Estimates from a network trained on simulations for known or invented materials (not simulated directly)

When the tetragonal tungsten trioxide (001)/cubic gallium arsenide (110) heterojunction, coincidence cell 2 is calculated with ML-r2SCAN+rVV10 with HSE06 band edges, the ΔEv (WO3 relative to GaAs) is -2.41 eV.
When the cubic zinc selenide (110)/cubic gallium antimonide (111)A heterojunction is calculated with ML-r2SCAN+rVV10 with HSE06 band edges, the ΔEv (ZnSe relative to GaSb) is -1.45 eV.
When the orthorhombic ScAlN2(010) [wurtzite (10-10)]/monoclinic bismuth dioxide (100) heterojunction is calculated with ML-r2SCAN+rVV10 with HSE06 band edges, the ΔEv (ScAlN2 relative to BiO2) is 1.01 eV.
We ran ML-r2SCAN+rVV10 with HSE06 band edges on the monoclinic zirconia(110)/cubic strontium sulfide (100) heterojunction and found that its ΔEv (ZrO2 relative to SrS) is -1.59 eV.